Machine-learning estimates, not calculations

- cubic Sc2O3 [Ia-3], S on O's site next to W on Sc's site: ML-predicted HSE06 (remark: shallow levels aren't counted) transition level above valence band (+1/0) 4.5 eV
- fluorite CeO2, yttrium–rhenium defect pair (Y_Ce–Re_Ce): surrogate HSE06 binding energy (positive if they attract) (Re_Ce(-1) + Y_Ce(-1) → Re_Ce–Y_Ce(-2)) 0.16 eV
- 4H-SiC, vanadium at an interstitial site adjacent to fluorine on the carbon site: estimated HSE06 (remark: shallow levels aren't counted) transition level above valence band (+5/+4) 0.01 eV
- diamond cubic Si, nitrogen–magnesium defect pair (N_Si–Mg_Si): surrogate HSE06 binding energy (positive if they attract) (Mg_Si(0) + N_Si(+1) → Mg_Si–N_Si(+1)) 2.08 eV
- corundum Al2O3, iron diffusing interstitially, q = +1: ML-estimated r2SCAN migration barrier 2.51 eV
- monoclinic HfO2, vacancy–manganese defect pair (Vac_O–Mn_Hf): ML-estimated HSE06 binding energy (positive if they attract) (Mn_Hf(-3) + v_O(0) → Mn_Hf–v_O(-3)) 0.82 eV
- HfZrO4 [Pc], Cd on Zr's site next to Sc on Zr's site, an ordered alloy: ML-predicted HSE06 binding energy (positive if they attract) (between neutral defects) 0.68 eV
- zinc-blende GaAs, tellurium–fluorine defect pair (Te_As–F_As): ML-predicted HSE06 binding energy (positive if they attract) (Fermi level at the conduction band's bottom) 1.11 eV
- wurtzite AlN, iodine–calcium defect pair (I_N–Ca_Al): ML-HSE06 (remark: shallow levels aren't counted) transition level above valence band (+1/-1) 4.88 eV
- sinoite (Si2N2O), vacancy–tin defect pair (Vac_N–Sn_Si): surrogate HSE06 binding energy (positive if they attract) (between neutral defects) 2.02 eV
- wurtzite GaN [P63mc], Sc on Ga's site next to Sr on Ga's site: ML-estimated HSE06 binding energy (positive if they attract) (Sc_Ga(0) + Sr_Ga(-1) → Sc_Ga–Sr_Ga(-1)) 0.01 eV
- zinc-blende SiGe [F-43m], bismuth–arsenic defect pair (Bi_Si–As_Ge), ordered alloy: ML-estimated HSE06 binding energy (positive if they attract) (As_Ge(+1) + Bi_Si(-1) → As_Ge–Bi_Si(0)) 0.76 eV